These calculated values have been blurred a little, so none is exact.

The approximate HSE06 + SOC value of the shift in the Schottky barrier for electrons for B substituting for Si in plane 4 (site 1, 4 Si neighbors) at the a-Ti0.50Si0.50/Si interface, sample 23 is 0.73 eV.
For a system consisting of In for Si in plane 2 (site 4, with 2 Ti and 4 Si as neighbours) at a contact of amorphous Ti0.50Si0.50 on Si, sample 9, the approximate r²SCAN (VASP, relaxed) shift in the Schottky barrier for electrons is 0.12 eV.
In approximate r²SCAN (VASP, relaxed, spin orbit: False), the shift in the Schottky barrier for electrons associated with the antimony dopant replacing germanium at site 4 of atomic plane 4 (coordinated by 3 Ge and 1 Si) at the interface between Si0.5Ge0.5 and amorphous Ti0.50(Si,Ge)0.50, sample 2 is -0.4 eV.
For B substituting for Si in plane 3 (site 1, 4 Si neighbors) at the a-Ti0.50Si0.50/Si interface, sample 5, the approximate r²SCAN (Ansatz, on VASP's structure, k points: 4) shift in the Schottky barrier for electrons is about 0.39 eV.
We report the approximate r²SCAN (VASP, relaxed) shift in the Schottky barrier for electrons for P_Si at the a-Ti0.62(Si,Ge)0.38/Si0.5Ge0.5 contact (sample 2, plane 2, site 3, neighbors: 1 Ti, 2 Ge, 2 Si) as about -0.3 eV.
